Estimates for ideal, clean interfaces

Calculations on TaS$_2$(0001)/Bi$_2$TeO$_5$(100) with estimated r2SCAN+rVV10 (remark: this method failed a lab check: work of separation) yield a work of separation per unit area of 0.38 J/m2. With estimated r2SCAN+rVV10, we obtain for LuS(100)/YCrO$_3$(001) (remark: this method failed a lab check: work of separation) a work of separation per unit area of 2.4 J/m2. Calculations on Fm-3m Au(111) on Fd-3m ZnAl2O4(111) with estimated r2SCAN+rVV10 (remark: this method failed a lab check: work of separation) yield a work of separation per unit area of 1.73 J/m2. With estimated r2SCAN+rVV10, we obtain for NbTe$_4$(110)/HfIr$_3$(110) a work of separation per unit area of 2.42 J/m2. With estimated r2SCAN+rVV10, we obtain for Pm-3m LaSn3(111) on Pm-3n V3Si(111) a work of separation per unit area of 2.93 J/m2. Calculations on AgMg(110)/ζ-Fe2N-type W$_2$C(101) with estimated r2SCAN+rVV10 (remark: this method has passed no lab check, and failed one on pairs that react) yield an interface separation energy of 2.59 J/m2. With estimated r2SCAN+rVV10, we obtain for P21212 Pd7Se4(110) on P6/mmm NbB2(0001) a work of separation per unit area of 4 J/m2. With estimated r2SCAN+rVV10, we obtain for Ti$_2$AlN(0001)/Nb$_3$Pt(111) a work of separation per unit area of 4.38 J/m2.